These calculated values have been blurred a little, so none is exact.

Modelling the (Y_Hf + Y_Hf) complex in tetragonal HfSiO4 (#141) with approximate HSE06, one finds that the double acceptor level (-1/-2) above E_v is 1.38 eV.
The entry for the (Mg_Ti + H_i) complex in anatase TiO2 (#141) (remark: the host may rearrange around Mg_Ti–H_i(+1)) records the approximate HSE06 association energy (positive means attraction) for (Mg_Ti–H_i)^{•} formed from Mg_Ti^{×} + H_i^{•} as about 0.3 eV.
The entry for In0.875Ga0.125As0.75P0.25/In0.5Al0.4375Ga0.0625As on In0.5625Al0.4375As(001) records the approximate HSE06 with spin–orbit coupling valence-band offset (In0.875Ga0.125As0.75P0.25 minus In0.5Al0.4375Ga0.0625As) as about 0.2 eV.
System: the (Al_Zr + La_Hf) complex in monoclinic ordered Hf0.5Zr0.5O2 (#7, long-range-ordered alloy) (remark: the host may rearrange around Al_Zr–La_Hf(0)); functional: approximate HSE06; metastable acceptor level (0/-1) below E_c: about 4.14 eV.
Our approximate r2SCAN with HSE06 band edges estimate of the barrier height Φ_Bp for VPd3 on AlSb(110) (remark: this method failed its lab check) is about 0.50 eV.
We report the approximate r2SCAN transition level (+7/+6) above E_v for the (N_O + V_O) complex in A-La2O3 (remark: N_O–v_O(+7) has rearranged away from the named sites; N_O–v_O(+7) may not be converged; N_O–v_O(+6) has rearranged away from the named sites; N_O–v_O(+6) may not be converged; a level of N_O–v_O may be missing) as about -0.19 eV.
We consider the (Sc_Al + V_N) complex in AlN, for which the approximate r2SCAN association energy (positive means attraction) for (Sc_Al–V_N)^{×} formed from Sc_Al^{×} + V_N^{×} is about 1.26 eV.
If approximate r2SCAN+rVV10 with HSE06 band edges is used for I-4 Cu2ZnGeTe4(001) on P4/nmm BiOF(001), the resulting conduction-band offset (Cu2ZnGeTe4 minus BiOF) is -0.7 eV.
According to approximate r2SCAN with HSE06 band edges, the barrier height Φ_Bp for MgB2 on 4H-SiC(0001) (remark: this method failed its lab check) equals 1.3 eV.
This section concerns N on O's site next to interstitial H in Cu2O (Pn-3m) (remark: the host may rearrange around H_i(-1)), whose association energy (positive means attraction) for Fermi level at the conduction band minimum in approximate HSE06 is about -0.21 eV.
Estimated energy change on moving the impurity from the interior of GaAs to the interior of In0.25Ga0.75As for the O-on-As substitutional defect at the interface of In0.25Ga0.75As on (001)-oriented GaAs (sheet concentration of 1.56×10¹⁴ atoms/cm²) (approximate r2SCAN): about -0.3 eV.
In the approximate HSE06 description of the (Ga_Si + Ga_Si) complex in Si, the association energy (positive means attraction) for (Ga_Si–Ga_Si)^{×} formed from Ga_Si′ + Ga_Si′ + 2 h⁺ is about 1.0 eV.
Within the approximate HSE06 approximation, the association energy (positive means attraction) for neutral pair from neutral constituents for the (Y_La + V_La) complex in hexagonal La2O3 (remark: the host may rearrange around Y_La–v_La(0); the host may rearrange around v_La(0)) takes the value 0.18 eV.
